Estimated by a model fitted to DFT

{"compound": "film of Pd₂₀Te₇ (112̄0) (R3̄) on ThTe (111) (Pm3̄m)", "method": "estimated r2SCAN+rVV10", "ideal work of separation (W_sep) [J/m^2]": 3.36}
{"compound": "film of Ta (110) (Im3̄m) on NbAs₂ (001) (C2/m)", "method": "estimated r2SCAN+rVV10", "ideal work of separation (W_sep) [J/m^2]": 4.21}
{"compound": "P-3m1 Sm2O2S(0001) on P43212 Cu2S(102)", "method": "estimated r2SCAN+rVV10", "ideal work of separation (W_sep) [J/m^2]": 0.75}
{"compound": "film of LiO (112̄0) (P6₃/mmc) on Sr₂GeSe₄ (010) (Ama2)", "method": "estimated r2SCAN+rVV10", "ideal work of separation (W_sep) [J/m^2]": 1}
{"compound": "film of SiC (110) (F4̄3m) on ZrCoBi (110) (F4̄3m)", "method": "estimated r2SCAN+rVV10", "ideal work of separation (W_sep) [J/m^2]": 3.08}
{"compound": "Cr (110) in contact with LaInO₃ (100) (orthorhombic perovskite structure)", "method": "estimated r2SCAN+rVV10", "remark": "this method failed a lab check: a work of adhesion's change between two substrates", "separation work [J/m^2]": 2.83}
{"compound": "film of YAg (100) (Pm3̄m) on Li₃TaO₄ (001) (C2/c)", "method": "estimated r2SCAN+rVV10", "remark": "this method failed a lab check: work of separation", "ideal work of separation (W_sep) [J/m^2]": 1.36}
{"compound": "film of W (110) (Im3̄m) on HfB₂ (101̄1) (P6/mmm)", "method": "estimated r2SCAN+rVV10", "ideal work of separation (W_sep) [J/m^2]": 4.88}
{"compound": "film of LaNi₂ (110) (Fd3̄m) on BaSb₂O₆ (101̄1) (P3̄1m)", "method": "estimated r2SCAN+rVV10", "remark": "this method failed a lab check: work of separation", "ideal work of separation (W_sep) [J/m^2]": 2.85}
{"compound": "Cd (0001) in contact with WB (112) (α-MoB structure)", "method": "estimated r2SCAN+rVV10", "remark": "this method has passed no lab check, and failed one on pairs that react", "separation work [J/m^2]": 1.74}
{"compound": "Cmcm Sr2Ta2O7(010) on Ibam SiSe2(110)", "method": "estimated r2SCAN+rVV10", "ideal work of separation (W_sep) [J/m^2]": 0.25}
{"compound": "film of InTe (111) (Fm3̄m) on BeSe (110) (F4̄3m)", "method": "estimated r2SCAN+rVV10", "remark": "this method failed a lab check: work of separation", "ideal work of separation (W_sep) [J/m^2]": 0.36}